Neural-network predictions for known or invented materials (not simulated directly).

Task: estimate the ML-r²SCAN result for orthorhombic Cs2Li4Na2Rb4SeTe2 (space group Pmmm, #47).
Answer: enthalpy of formation -0.8 eV atom⁻¹

Q: What does ML-r2SCAN+rVV10 give for monoclinic Cr3Hg2Ta6Te30V4 (space group C2/m, #12)?
A: The enthalpy of formation is -0.4 eV atom⁻¹.